Rough figures, taken from calculations and perturbed at random

beta-Ga2O3, substitutional S on the O sublattice paired with Sn at a Ga site by approximate HSE06 → binding energy (positive if they attract) (S_O(+2) + Sn_Ga(+1) → S_O–Sn_Ga(+3)) -0.86 eV
wurtzite GaN, Sc occupying one Ga site immediately neighbouring the As_N substitutional defect by approximate HSE06 → binding energy of the complex formed via As_N(+1) + Sc_Ga(0) → As_N–Sc_Ga(+1) -0.05 eV
ferroelectric orthorhombic HfO2, one Sr atom in place of a host Hf atom as a nearest neighbour of the Zr-on-Hf substitution by approximate HSE06 (remark: the host may rearrange around Sr_Hf–Zr_Hf(+2); the host may rearrange around Sr_Hf–Zr_Hf(+1)) → +2/+1 thermodynamic level below the CBM 5.41 eV
HfZrO4 (space group Pc), Al on Zr's site next to Mg on Hf's site, an ordered alloy by approximate HSE06 (remark: the host may rearrange around Al_Zr–Mg_Hf(-1); Al_Zr–Mg_Hf can rearrange into a lower defect) → -1/-3 charge-state transition energy above the VBM 1.75 eV
α-Al2O3, Mg on Al's site next to Si on Al's site by approximate HSE06 → +1/0 thermodynamic level (from VBM) 0.11 eV
C-type Y2O3, Ge on Y's site next to N on O's site by approximate HSE06 → thermodynamic 0/-2 level above the valence band 3.78 eV
diamond cubic Si (space group Fd-3m), B_Si-V_Si complex by approximate HSE06 → pair binding energy at total charge +1 0.81 eV